Estimates, from a fitted model

Columns: ML-estimated highest zone-center phonon frequency [cm-1]; ML-estimated energy of formation [eV/atom]; ML-estimated bulk modulus B [gigapascals]; ML-estimated thermal conductivity [W m⁻¹ K⁻¹]; ML-estimated microhardness [GPa]
Bi4Te0.6S2.4 | 233 -0.24 45.4 0.63 0.89
Si2Mo4As6O25 | 1085 -1.85 37.0 2.01 4.09
KAgN2 | 1487 0.16 25.4 2.17 1.57
PrGa3Sc4O12 | 731 -3.30 182 3.46 11.1
La2Al2O7 | 748 -3.61 185 8.6 12.2
ZnFe2S4 (Fd-3m) | 371 -0.69 81 4.27 3.32
MgInAu | 216 -0.41 75 58 2.94
InZnO3 | 628 -1.77 169 11.4 7.3
CdH2 | 1407 0.17 28.4 3.70 1.34
Ti0.15Zr0.85O2 | 770 -3.68 173 3.19 10.2
Mn2MoO5 | 837 -2.05 97 2.36 4.97
Ba2.4Zn0.6Si2As4 | 447 -0.82 44.6 1.43 4.14
Ni2Ga2Se5 | 314 -0.59 43.2 4.23 2.69
Ca11Sc6Cu4O24 | 700 -3.07 121 2.91 7.4
Ba2EuTaO6 | 755 -3.44 132 3.05 8.0
RbVOF4 | 1039 -2.87 17.0 1.04 1.88